Machine-learning estimates, not calculations

Formula, Space group, Case, Functional, Remark, Result
Si-I, -, B_Si-Pd_Si pair, estimated HSE06, shallow levels aren't counted, ε(0/-1) referenced to the valence band edge 0.7 eV
monoclinic HfO2, -, C on Hf's site next to interstitial Li, surrogate HSE06, shallow levels aren't counted, "+1/-1 level, VBM-referenced 3.88 eV"
zinc-blende ZnS, F-43m, As on Zn's site next to Te on S's site, estimated HSE06, shallow levels aren't counted, transition level above valence band (+1/-1) 2.17 eV
α-Al2O3, -, complex of Ge replacing an Al atom and P substituting for Al, ML-HSE06, shallow levels aren't counted, thermodynamic +1/-1 level above the valence band 5.29 eV
wurtzite GaN, -, single Hf atom replacing Ga with C on the N sublattice as its nearest neighbour, surrogate HSE06, shallow levels aren't counted, (+1/0) level measured from the valence band maximum 0.32 eV
anatase TiO2, -, nearest-neighbour pair of C substituting for O and one Nb atom in place of a host Ti atom, ML-HSE06, shallow levels aren't counted, ε(+3/+2) referenced to the valence band edge 2.99 eV
wurtzite AlN, -, first-neighbour pair formed by a single Ga atom replacing Al and Se on the N sublattice, estimated HSE06, shallow levels aren't counted, E(+1/0) − E_VBM 5.12 eV
"crystalline InGaZnO4, with Ga and Zn ordered in rows", -, Ca_Zn substitutional defect and substitutional Si on the In site side by side, ML-estimated HSE06, shallow levels aren't counted, energy of the +2/+1 transition above the valence band top 0.03 eV
diamond-cubic Ge, -, substitutional Ga on the Ge site adjacent to Zn at a site normally held by Ge, ML-predicted HSE06, shallow levels aren't counted, location of ε(-1/-2) above the valence band edge 0.27 eV
4H-SiC, -, O on C's site next to Pt on Si's site, ML-estimated HSE06, shallow levels aren't counted, thermodynamic charge transition level (0/-1) from the valence band 2.28 eV
ceria (CeO2), Fm-3m, nearest-neighbor pair of a C_i interstitial and Se on the O site, surrogate HSE06, shallow levels aren't counted, transition level above valence band (+8/+6) 0.34 eV
β-Ga2O3, C2/m, Mo-on-Ga substitution immediately neighbouring Ga at an interstitial site, ML-HSE06, shallow levels aren't counted, transition level for +2/+1 relative to the VBM 3.64 eV